Properties predicted by machine learning for possibly hypothetical materials.

* Li2ZnGeSe4 (Pc): ML-r2SCAN (remark: without LO-TO splitting) highest zone-center phonon frequency 355 cm-1
* Ba2Tl2O5 (Pnma): ML-r2SCAN (remark: without LO-TO splitting) highest zone-center phonon frequency 580 cm-1